Approximate values from a learned model for known or invented materials (not simulated directly).

ML-DFT (r2SCAN) run on rhombohedral yttrium hafnium molybdenum oxide Y₁₆Hf₁₅MoO₅₆ in #166 finished: formation enthalpy = -3.78 eV per atom
ML-DFT (r2SCAN) run on orthorhombic Cs₃Sb₂Te₃ in #59 finished: formation enthalpy = -0.82 eV per atom
ML-DFT (r2SCAN) run on tetragonal rubidium copper cadmium sulfide RbCuCdS₂ in #119 finished: formation enthalpy = -0.82 eV per atom
ML-DFT (r2SCAN) run on hexagonal La-Mg-Ti-Pt compound La₁₂Mg₇TiPt₉ in #191 finished: formation enthalpy = -0.82 eV per atom
ML-DFT (r2SCAN) run on tetragonal cesium europium fluoride CsEu₄F₁₀ in #87 finished: formation enthalpy = -3.91 eV per atom
ML-DFT (r2SCAN) run on tetragonal Fe-Cu compound Fe₄Cu₃ in #139 finished: formation enthalpy = 0.08 eV per atom
ML-r2SCAN+rVV10 run on rhombohedral thallium silver osmium bromide Tl₂AgOsBr₆ in #146 finished: formation enthalpy = -0.51 eV per atom
ML-DFT (r2SCAN) run on tetragonal BaTeO₃ in #76 finished: formation enthalpy = -2.07 eV per atom
ML-DFT (r2SCAN) run on orthorhombic Y₃Zn₄InAg₂Pt₄ in #38 finished: formation enthalpy = -0.75 eV per atom
ML-DFT (r2SCAN) run on orthorhombic V-Ga-Cu-Ni compound V₁₂GaCuNi₂ in #25 finished: formation enthalpy = -0.12 eV per atom
ML-DFT (r2SCAN) run on monoclinic NbCuSi₃BiRh₄ in #10 finished: formation enthalpy = -0.61 eV per atom
ML-r2SCAN+U+rVV10 run on monoclinic BaCa₃Ni₄(SO₄)₈ in #5 finished: formation enthalpy = -1.98 eV per atom